Rough figures, taken from calculations and perturbed at random.

For a defect pair of La replacing Hf and Y replacing Hf in ferroelectric orthorhombic hafnia, the approximate hybrid DFT (HSE06) E(0/-2) - E_VBM is 1.5 eV.
Based on approximate hybrid DFT (HSE06), the ΔEm for 3D migration for Co migration by the interstitial mechanism in In2O3 (Ia-3, bixbyite, charge +2, unpaired electrons: 3) is estimated at 1.2 eV.
Based on approximate DFT (r2SCAN), the Eb (solute–vacancy, positive = attractive) for Ge migration by the vacancy mechanism in W (Im-3m, bcc, on W's site, paired with a vacancy of W) is estimated at about 0.64 eV.
Based on approximate hybrid DFT (HSE06), the pairing energy ((N_O–Sr_Hf) (q = +4) from N_O (q = +4) + Sr_Hf (q = 0), positive if bound) for a defect pair of N replacing O and Sr replacing Hf in m-hafnia (remark: the host may rearrange around N_O–Sr_Hf(+4); N_O–Sr_Hf(+4) may not be converged; the host may rearrange around Sr_Hf(0)) is estimated at 1.52 eV.
Approximate HSE06 with spin–orbit coupling | GaAs0.25P0.75/In0.25Ga0.75P on AlP(001) | VBO (first layer − the second layer) | about 0.19 eV
The entry for cubic SiGe (110)/orthorhombic AlInN2 (100) [wurtzite (11-20)] records the approximate r²SCAN+rVV10 with HSE06 band edges CBO (film − the substrate) as 0.24 eV.
